Surrogate-model predictions

{"formula": "P63/mmc Dy(10-10) on C2/c SrAl4O7(100)", "xc": "ML-predicted r2SCAN+rVV10", "remark": "this method failed a lab check: work of separation", "W_sep [J/m2]": 1.76}
{"formula": "hexagonal C(0001) grown on cubic YPt3(111)", "xc": "ML-predicted r2SCAN+rVV10", "W_sep [J/m2]": 0.69}
{"formula": "cubic Ir(111) grown on MoSi2-type TaNi2(110)", "xc": "ML-predicted r2SCAN+rVV10", "W_sep [J/m2]": 5.5}
{"formula": "fcc Rh(100) grown on tetragonal NbAs(103)", "xc": "ML-predicted r2SCAN+rVV10", "W_sep [J/m2]": 3.77}